Estimated by a model fitted to DFT

formula & symmetry & case & method & result \\
\hline
Ga2O3 & C2/m & interstitial H [-1], β-phase & estimated r2SCAN & hopping barrier for long-range diffusion 1 eV \\
orthorhombic YF3 & - & Au(i), q = -1 & ML-r2SCAN & long-range migration barrier 0.94 eV \\